Note: every value here is a machine-learned estimate of the named method's result; none was calculated or measured. Some random noise has been added.

Applied to the interface between Bi(0001) and Ta-ended aluminium diboride-type TaB2(0001) containing 2.43 ML of C (remark: this method has passed no lab check, and failed one on pairs that react), surrogate r2SCAN+rVV10 gives the relaxed adhesion energy (work per area to split the interface, minimized over which surface keeps the impurity) as 0.6 J/m2.
Checked the surrogate r2SCAN interfacial work of separation (both surfaces relaxed, impurity retained by the one that binds it more strongly) for ZrO2(001) (tetragonal zirconia structure) coated with Ag(111), with 11.6 Cl atoms per square nanometre at the boundary (remark: not checked against measurements) and got about 0.11 J/m2.
System: a layer of Pb(111) on a substrate of Ti-ended Mn5Si3-type Ti5Si3(10-11) with 1.1e15 atoms/cm² of H sandwiched between them (remark: not checked against measurements); functional: surrogate r2SCAN; separation energy per unit area (after relaxation, impurity kept on the side that minimizes the energy): about 0.6 J/m².
Surrogate r2SCAN puts the relaxed adhesion energy (work per area to split the interface, minimized over which surface keeps the impurity) for Li(110) deposited over a sheet density of 3.3e14 O atoms per cm² on HfC(110) (rock salt structure) (remark: not checked against measurements) at 2.31 J/m².
The short answer is that the surrogate r2SCAN+rVV10 relaxed separation work for Os(0001) bonded to ReB2(11-20) (rhenium diboride structure) with B at 3/4 monolayer coverage in between (remark: this method has passed no lab check, and failed one on pairs that react) is about 5.0 J/m2.
[surrogate r2SCAN] The relaxed adhesion energy (work per area to split the interface, minimized over which surface keeps the impurity) for Ir(111) deposited over 9.0e14 atoms/cm² of F on Ti-ended Ti5Si3(10-11) (Mn5Si3 structure) (remark: not checked against measurements) is 1.3 J/m².
For an interface holding N at 4.4 atoms per nm² between Ag(111) and Mo-ended CuAl2-type Mo2B(001) (remark: not checked against measurements), the relaxed separation work at the surrogate r2SCAN level of theory is 1.6 J/m2.
The relaxed separation energy per unit area obtained with surrogate r2SCAN for Sn(100) on delafossite-type PdCoO2(01-12) with 6.8e14 B atoms per square centimetre where the two meet (remark: not checked against measurements) is about 0.56 J/m².
Here the relaxed interfacial work of separation for the Al(001)/TiO2(110) (rutile structure) junction incorporating an amount of Al equivalent to 1 ML (remark: this method failed a lab check: a work of adhesion's change between two substrates) is given by surrogate r2SCAN+rVV10 as about 1.5 J/m2.
Within the surrogate r2SCAN+rVV10 approximation, the impurity-modified work of separation for In(101) in contact with Sr-ended cubic perovskite-type SrMoO3(001) across an interface containing 11.5 O atoms per square nanometre (remark: this method has passed no lab check, and failed one on pairs that react) takes the value about 1.56 J/m2.
With surrogate r2SCAN+rVV10, the relaxed interfacial work of separation for Ru(0001) on Si3N4(10-10) (β-silicon nitride structure) with an amount of N equivalent to 1/4 ML where the two meet (remark: this method failed its lab check) is 2.0 J/m2.
Within the surrogate r2SCAN+rVV10 approximation, the work of separation after relaxation for a film of Ni(001) on PtCoO2(01-12) (delafossite structure) with 0.32 ML of S at the interface (remark: this method has passed no lab check, and failed one on pairs that react) takes the value 1.15 J/m².
In the case of the Pd(111)/α-cristobalite-type SiO2(101) stack with H impurities at 3.7e14 cm⁻² between the layers (remark: this method failed a lab check: a work of adhesion's change between two substrates), the relaxed adhesion energy (work per area to split the interface, minimized over which surface keeps the impurity) from surrogate r2SCAN+rVV10 is 0.2 J/m².
For the impurity-modified work of separation of Al3Sc(111) on TiSi(001) (FeB structure) with 8.5 atoms of O per square nanometre between them (remark: this method has passed no lab check, and failed one on pairs that react), surrogate r2SCAN+rVV10 yields 1.1 J/m².
Next is the Zn(0001)/TiSi2(001) (C49 structure) interface with 4.2 atoms/nm² of H (remark: not checked against measurements), where surrogate r2SCAN puts the relaxed interfacial work of separation at 1.0 J/m2.
